Surrogate-model predictions

With ML-r2SCAN, we obtain for the Mo_Ge-V_Ge pair in the -1 charge state in Ge (diamond-cubic) a migration barrier of 1.47 eV.

Calculations on the Ta_Al-V_Al pair in the -1 charge state in AlN (P63mc) (wurtzite) with estimated r2SCAN yield an activation energy for migration of 2.95 eV.

With ML-HSE06, we obtain for interstitial Co next to interstitial H in zinc-blende AlAs (F-43m) (remark: shallow levels aren't counted) a +2/0 level, VBM-referenced of 0.5 eV.

Calculations on substitutional Sr on the Zn sublattice diffusing with a Zn vacancy carrying total charge -2 in ZnTe (zinc-blende) with ML-estimated r2SCAN yield a kinetic barrier to long-range diffusion of 1.7 eV.

With ML-estimated HSE06, we obtain for phosphorus at a tellurium site next to titanium on the cadmium site in sphalerite-type CdTe (remark: shallow levels aren't counted) a transition level for +1/0 relative to the VBM of 1.13 eV.

With estimated HSE06, we obtain for the Ga_Zr-V_Si pair in ZrSiO4 (I41/amd) (remark: shallow levels aren't counted) a 0/-1 level relative to the VBM of 1.29 eV.

Calculations on N on the Si site next to Pd at a Si site in silicon with surrogate HSE06 (remark: shallow levels aren't counted) yield an energy of the +1/0 transition above the valence band top of 0.42 eV.

With estimated HSE06, we obtain for a nearest-neighbor pair of interstitial hydrogen and yttrium replacing a gallium atom in wurtzite GaN (P63mc) a fixed-charge binding energy for Y_Ga(0) + H_i(+1) → Y_Ga–H_i(+1) of 0.54 eV.

Calculations on the Al_B-Zr_B complex in bulk hexagonal BN with estimated HSE06 yield a charge-neutral pair binding energy of 0.58 eV.

With estimated HSE06, we obtain for S on interstitial sites in the +2 charge state in rutile GeO2 a diffusion barrier of 1.41 eV.

Calculations on a K interstitial beside a Si atom occupying a Ga site in β-Ga2O3 with ML-predicted HSE06 yield a binding energy at E_F = the conduction band's bottom of -0.36 eV.

With ML-estimated HSE06, we obtain for P on Se's site next to Si on W's site in bulk 2H-WSe2 (remark: shallow levels aren't counted) a ε(0/-1) above the valence band maximum of 0.23 eV.

Calculations on the nearest-neighbour configuration of substitutional F on the O site and substitutional La on the Mg site in rock-salt MgO with surrogate HSE06 yield a binding energy (positive if they attract) (between neutral defects) of 0.65 eV.

Calculations on the nearest-neighbour configuration of Ag on the Si sublattice and interstitial Cr in α-quartz SiO2 with estimated HSE06 (remark: shallow levels aren't counted) yield a depth of the +1/0 level below the CBM of 5.17 eV.

With ML-estimated HSE06, we obtain for As at a site normally held by Ga in the first coordination shell of one Si atom in place of a host Zn atom in InGaZnO4 (P2/m) (an ordered alloy) an energy gain upon As_Ga(+2) + Si_Zn(+2) → As_Ga–Si_Zn(+4) of -1.16 eV.

With ML-HSE06, we obtain for interstitially diffusing Cu carrying total charge 0 in GaSb (F-43m) (zinc-blende) a migration barrier of 0.27 eV.